Estimates, from a fitted model

compound | ML-estimated Debye temperature θ_D [K]
Fe6Ni5Ru3 is 396
B2Mo0.9V0.1 is 809
CuRh2Se3.7Te0.3 is 193
CeSi10Ru2 is 514
WB4.18Si0.02 is 782
SrCrFeAs2 is 252
BaSb2Pt2 is 182
LiBrO2 is 242